| compound | symmetry | system | method | remark | result |
|---|---|---|---|---|---|
| rhombohedral ZnNi2O3 | R-3m | Zn antisite on the Ni site (Zn_Ni) | ML-DD-RSH-CAM | further charges may be stable | ε(+1/0) − E_v 0.76 eV |
| Hg0.25Zn0.75Se0.625Te0.375/In0.3125Al0.6875As0.9375P0.0625 heterostructure, pseudomorphic on AlP0.8125Sb0.1875(001) | - | - | ML-HSE06 + spin-orbit coupling | this method failed a lab check | valence band discontinuity ΔE_v (positive if higher in the first layer) 0.21 eV |
| monoclinic Y2Be7Co21N29 | Pm | - | ML-DFT-HSE06 | - | predicted energy band gap 0.05 eV |
| AlGaSb2 (001) with a ScNiGa2 overlayer | - | - | ML-DFT-r2SCAN | - | interface energy E_int 0.67 J m-2 |